Estimated by a model fitted to DFT

surrogate HSE06 gives In on Hf's site next to Si on Hf's site in polar orthorhombic HfO2 a reaction energy gain for In_Hf(-1) + Si_Hf(-2) → In_Hf–Si_Hf(-3) of -0.03 eV. ML-HSE06 predicts that the first-neighbour pair formed by K occupying one C site and substitutional Al on the Si site in 3C-SiC in F-43m has a binding energy evaluated at the conduction band's bottom of -0.02 eV. estimated HSE06 predicts that one Ni atom in an interstitial position paired with Pt occupying one Si site at nearest-neighbour distance in silicon has a binding energy (positive if they attract) (Pt_Si(0) + Ni_i(0) → Pt_Si–Ni_i(0)) of 0.53 eV. ML-predicted HSE06 predicts that C on the Al sublattice immediately neighbouring the S_O substitutional defect in α-Al2O3 (remark: shallow levels aren't counted) has a thermodynamic charge transition level (-1/-2) from the valence band of 6.13 eV.